# Learned estimates of DFT results (not simulated directly)

With ML-r2SCAN meta-GGA, we obtain for Cu₂SnGeS₄ (space group #121) an ab-plane effective electron mass of 0.57 m_e.
Calculations on CsTlPd₂F₆ (space group #146) with ML-r2SCAN meta-GGA yield an ab-plane effective electron mass of 3.2 m_e.
Calculations on tripotassium arsenide (K₃As) (space group #194) with ML-r2SCAN+rVV10 yield an ab-plane effective electron mass of 0.172 m_e.
With ML-r2SCAN meta-GGA, we obtain for Gd₂MnO₂S₂ (space group #115) an ab-plane effective electron mass of 1.20 m_e.
With ML-r2SCAN+rVV10, we obtain for ordered CaTe₀.₈S₀.₂ (space group #156) an ab-plane effective electron mass of 0.68 m_e.
With ML-r2SCAN+U, we obtain for MgAg2RhF6 (space group I4/mmm) an ab-plane effective electron mass of 0.71 m_e.
With ML-r2SCAN meta-GGA, we obtain for SrRaK2P2 (space group P32) an ab-plane effective electron mass of 0.273 m_e.
Calculations on Mg₂Tl₄WO₂F₁₁ (space group #187) with ML-r2SCAN+U yield an ab-plane effective electron mass of 3.0 m_e.
Calculations on Rb₃FeO₂ (space group #92) with ML-r2SCAN meta-GGA yield an ab-plane effective electron mass of 1.26 m_e.
With ML-r2SCAN meta-GGA, we obtain for BaCd₂V₂O₈ (space group #147) an ab-plane effective electron mass of 3.4 m_e.
With ML-r2SCAN+U, we obtain for AgSn₃(AsO₄)₆ (space group #188) an ab-plane effective electron mass of 8.4 m_e.
With ML-r2SCAN+rVV10, we obtain for ordered Hg₀.₅Cd₀.₅Te (space group #115) an ab-plane effective electron mass of 0.039 m_e.
Calculations on Sc(H₂NO₄)₃ (space group #161) with ML-r2SCAN meta-GGA yield an ab-plane effective electron mass of 6.6 m_e.
Calculations on MgFe₂Sb₂(PO₄)₆ (space group #148) with ML-r2SCAN+U yield an ab-plane effective electron mass of 36 m_e.
Calculations on Be₆BCl₃F₁₂ (space group #160) with ML-r2SCAN meta-GGA yield an ab-plane effective electron mass of 0.67 m_e.
Calculations on Tl₂NaIrCl₆ (space group #87) with ML-r2SCAN+rVV10 yield an ab-plane effective electron mass of 0.95 m_e.
Calculations on BaMn2Sb2 (space group P-3m1) with ML-r2SCAN+rVV10 yield an ab-plane effective electron mass of 0.48 m_e.
With ML-r2SCAN+U, we obtain for InMoNbO₆ (space group #102) an ab-plane effective electron mass of 5.4 m_e.
With ML-r2SCAN+rVV10, we obtain for Ca₃Mg₂Hg₂Sb₄ (space group #164) an ab-plane effective electron mass of 0.200 m_e.
Calculations on Na₃MnCr₃O₈ (space group #166) with ML-r2SCAN+U yield an ab-plane effective electron mass of 1.54 m_e.
With ML-r2SCAN meta-GGA, we obtain for K₂GeTeO₆ (space group #146) an ab-plane effective electron mass of 0.44 m_e.
Calculations on BiCu3Se3 (space group R-3) with ML-r2SCAN meta-GGA yield an ab-plane effective electron mass of 0.288 m_e.
With ML-r2SCAN+rVV10, we obtain for RbCs₂PaTe₄ (space group #121) an ab-plane effective electron mass of 10.3 m_e.
With ML-r2SCAN+U+rVV10, we obtain for CsRb₂Mn₃I₉ (space group #166) an ab-plane effective electron mass of 1.01 m_e.
With ML-r2SCAN meta-GGA, we obtain for KNa₆Mg₂Ga₃F₂₀ (space group #114) an ab-plane effective electron mass of 0.59 m_e.
With ML-r2SCAN meta-GGA, we obtain for TlHSe (space group #194) an ab-plane effective electron mass of 0.211 m_e.
Calculations on LiRbTcBr₆ (space group #163) with ML-r2SCAN+rVV10 yield an ab-plane effective electron mass of 12.9 m_e.
Calculations on vanadium difluoride (VF₂) (space group #160) with ML-r2SCAN+U+rVV10 yield an ab-plane effective electron mass of 1.07 m_e.
Calculations on MgCd₇Hg₂Te₁₀ (space group #154) with ML-r2SCAN+rVV10 yield an ab-plane effective electron mass of 0.106 m_e.
Calculations on LiReO2F4 (space group P-421m) with ML-r2SCAN+rVV10 yield an ab-plane effective electron mass of 16.3 m_e.
Calculations on AgPr₂O₄ (space group #130) with ML-r2SCAN meta-GGA yield an ab-plane effective electron mass of 3.5 m_e.
Calculations on FrTl3Be2F8 (space group P-3m1) with ML-r2SCAN meta-GGA yield an ab-plane effective electron mass of 0.60 m_e.